Estimated by a model fitted to DFT

Pd7Se4(010) on SrO(100) | estimated r²SCAN+rVV10 (remark: this method failed a lab check: work of separation) | ideal work of separation (W_sep) 0.97 J/m^2
AgMg(110) bonded to YB-ended YB2(11−21) (aluminium diboride type) | estimated r²SCAN+rVV10 (remark: this method has passed no lab check, and failed one on pairs that react) | separation work 1.94 J/m^2
tetragonal MoO2(100) on NiGe(101) | estimated r²SCAN+rVV10 | ideal work of separation (W_sep) 1.09 J/m^2
BiTi8O7(010) on Sn2S3(001) | estimated r²SCAN+rVV10 (remark: this method failed a lab check: work of separation) | ideal work of separation (W_sep) 0.86 J/m^2
Pnma ZrGe(001) on P63/mmc Ti2GaN(0001) | estimated r²SCAN+rVV10 | ideal work of separation (W_sep) 3.77 J/m^2
Ta2Ni(110) on MgO2H2(0001) | estimated r²SCAN+rVV10 (remark: this method failed a lab check: work of separation) | ideal work of separation (W_sep) 1.01 J/m^2
Pm-3m Ti3AlC(110) on Fd-3m ZnRh2O4(100) | estimated r²SCAN+rVV10 (remark: this method failed a lab check: work of separation) | ideal work of separation (W_sep) 6.38 J/m^2
ZrN(100) on NbB2(0001) | estimated r²SCAN+rVV10 | ideal work of separation (W_sep) 3.31 J/m^2
ZrSiO4(100) on AgScSe2(10-10) | estimated r²SCAN+rVV10 | ideal work of separation (W_sep) 0.47 J/m^2
Sc3InN(100) on ScCl3(0001) | estimated r²SCAN+rVV10 (remark: this method failed a lab check: work of separation) | ideal work of separation (W_sep) 0.55 J/m^2
SrO(100) on Na3OCl(100) | estimated r²SCAN+rVV10 | ideal work of separation (W_sep) 0.58 J/m^2
tetragonal YSi2(001) on tetragonal BaTiO3(100) | estimated r²SCAN+rVV10 (remark: this method failed a lab check: work of separation) | ideal work of separation (W_sep) 1.64 J/m^2
NiSi(111) on CuAl(001) | estimated r²SCAN+rVV10 | ideal work of separation (W_sep) 3.41 J/m^2
FeRh(110) on YSb(100) | estimated r²SCAN+rVV10 | ideal work of separation (W_sep) 2.18 J/m^2
R-3m BaNiF6(10-10) on I222 Ag2BaSnSe4(001) | estimated r²SCAN+rVV10 | ideal work of separation (W_sep) 0.79 J/m^2
Pt(111) bonded to B-ended AlB2(0001) (aluminium diboride type) | estimated r²SCAN+rVV10 (remark: this method has passed no lab check, and failed one on pairs that react) | separation work 3.05 J/m^2
I-42m Cu2HgSiTe4(110) on F-43m AlSb(110) | estimated r²SCAN+rVV10 | ideal work of separation (W_sep) 0.73 J/m^2
TiW(111) [bcc (111)] on Ni3B(010) | estimated r²SCAN+rVV10 | ideal work of separation (W_sep) 5.61 J/m^2
Hf2Si(001) on BaMoO3(100) | estimated r²SCAN+rVV10 | ideal work of separation (W_sep) 3.83 J/m^2
Fm-3m Pd(110) on P-3m1 SiTe2(0001) | estimated r²SCAN+rVV10 | ideal work of separation (W_sep) 2.45 J/m^2
Cu3Au(111) bonded to NiGe(011) (MnP type) | estimated r²SCAN+rVV10 (remark: this method has passed no lab check, and failed one on pairs that react) | separation work 2.31 J/m^2
Fm-3m Cu(100) on C2221 Y3TaO7(100) | estimated r²SCAN+rVV10 (remark: this method failed a lab check: work of separation) | ideal work of separation (W_sep) 0.84 J/m^2
PdCoO2(01-12) on ZnSe(110) | estimated r²SCAN+rVV10 (remark: this method failed a lab check: work of separation) | ideal work of separation (W_sep) 0.64 J/m^2
Lu2Si2O7(010) on tetragonal HfO2(001) | estimated r²SCAN+rVV10 | ideal work of separation (W_sep) 1.42 J/m^2